Surrogate-model predictions

compound, symmetry, system, method, remark, result
cubic diamond (C), -, H-Mn pair (H_i–Mn_i), ML-estimated hybrid DFT (HSE06), shallow levels aren't counted, double donor level (+1/+2) above E_v 0.79 eV
w-AlN, -, Fe-Ti pair (FeAl–TiAl), ML-estimated hybrid DFT (HSE06), shallow levels aren't counted, double acceptor level (-2/-1) above E_v 5.47 eV
monoclinic ZrO2, P2_1/c, As-Hf pair (AsO–HfZr), ML-estimated hybrid DFT (HSE06), shallow levels aren't counted, transition level (+3/+5) above E_v 1.85 eV
theta-Al2O3, -, vacancy-C pair (V_O–C_i), ML-predicted hybrid DFT (HSE06), shallow levels aren't counted, acceptor level (-1/0) above E_v 5.26 eV
zinc-blende GaAs, -, Cu-Sc pair (CuGa–ScGa), ML-hybrid DFT (HSE06), shallow levels aren't counted, double acceptor level (-2/-1) above E_v 0.51 eV
ordered Hf0.5Zr0.5O2, Pc, "Hf-vacancy pair (HfO–VZr), long-range-ordered alloy", ML-predicted hybrid DFT (HSE06), shallow levels aren't counted, transition level (-4/-2) above E_v 4.74 eV
anatase TiO2, I41/amd, Mg on Ti's site next to Sc on Ti's site, estimated hybrid DFT (HSE06), shallow levels aren't counted, acceptor level (-1/0) above E_v 1.04 eV
wurtzite BeO, P63mc, Ca on Be's site next to Mo on Be's site, ML-estimated hybrid DFT (HSE06), shallow levels aren't counted, double donor level (+1/+2) above E_v 3.91 eV